formula & theory & remark & n-type barrier height [eV] \\
\hline
TaRh3 on Ga2AsP(110) & ML-r²SCAN with HSE06 band edges & this method failed a lab check & 1.01 \\